Learned estimates of DFT results for real and hypothetical materials (not simulated directly)

## LuGG in Ia-3d, H_i, growth conditions giving the lowest defect formation energy
ML-r2SCAN with HSE06 band edges results
remark: further charges may be stable
formation energy with Fermi level in mid gap: 0.67 eV

## LaFe3O6 in P21/c, In on La's site, in the growth that favours it most
ML-r2SCAN with HSE06 band edges results
remark: further charges may be stable
formation energy with Fermi level in mid gap: 1.22 eV

## Bi2O2(SO4) in C2/c, Co_Bi
an ML model of the study of a defect (r2SCAN, against HSE06's band edges) results
remark: further charges may be stable
defect's formation energy in mid-gap, under the growth that favours it: 1.29 eV

## Ca2TiO4 in Fddd, F on O's site, in the growth that favours it most
ML-r2SCAN with HSE06 band edges results
remark: further charges may be stable
formation energy with Fermi level in mid gap: -0.29 eV

## Cu6SnWS8 in F-43m, Mg_Cu, growth conditions giving the lowest defect formation energy
ML-r2SCAN with HSE06 band edges results
remark: further charges may be stable
formation energy with Fermi level in mid gap: 0.96 eV

## ordered Ga0.25Al0.75Sb in P-43m, Al_i, growth conditions giving the lowest defect formation energy
ML-r2SCAN with HSE06 band edges results
remark: further charges may be stable
formation energy with Fermi level in mid gap: 2.27 eV

## HgGaSbTe in R3m, Br_i
an ML model of the study of a defect (r2SCAN+rVV10, against HSE06's band edges) results
remark: further charges may be stable
defect's formation energy in mid-gap, under the growth that favours it: 2.00 eV

## ordered GaSb0.125As0.875 in F-43m, Zn_As, growth conditions giving the lowest defect formation energy
ML-r2SCAN with HSE06 band edges results
remark: further charges may be stable
formation energy with Fermi level in mid gap: 1.68 eV